Estimates, from a fitted model

Each compound, then its ML-estimated band-gap energy [electron volts]
SnS$_{1.42}$O$_{0.58}$: 2.2
KCaAlF6: 11.3
Ba3 Bi1 O12 P3: 4.0
CuAl$_{0.42}$Ga$_{0.58}$O$_2$: 2.8
Dy1 Pd1 Sb1: 0.20
NaSrCa9GaN8: 2.0
Ge0.1Ca0.9Se: 3.0
Mg2InAgS4: 2.8
Cl6 Eu1 Hg1 K2 (I4/mmm, #139): 2.6
Na3MoO2: 2.1
CsCaEuI4Br: 3.0
Pmc21 BaCuC2O6: 3.1
Cu$_{0.32}$Bi$_{1.46}$Sb$_{0.54}$S$_3$: 0.8
Tl15As4Se16Cl3: 1.5
Lu1 S4 Sb2: 1.4
Ag1 Bi1 Te6: 0.27
Mn2 S1 Te1: 2.2
HgOBr: 2.4
AlTe3In: 1.4
Li$_6$PS$_{4.6}$Se$_{0.4}$I: 3.3
I41/a Mg0.4Ca0.3Ba0.024Sr0.276MoO4: 4.2
GaBi$_{0.1}$Sb$_{0.9}$: 0.44
Au1 Br4 O12 Rb1: 2.8
Cd1 S4 Sm2 (Fd-3m, #227): 2.4
Cu1 Er1 S3 Zn1: 2.4
Cs$_2$Nb$_4$O$_{10.88}$Sn$_{0.12}$: 3.5
CuGa$_{0.9}$In$_{0.1}$Te$_2$: 1.3
Fe1 In1 Se3: 0.9
Li3 Tb1 Te3: 1.6
KGaS2: 3.7
Zn$_{1.06}$Cu$_{2.09}$Sn$_{0.7125}$Ge$_{0.2375}$Se$_4$: 1.1
AgSn$_{0.57}$Sb$_{0.43}$Se$_2$: 0.8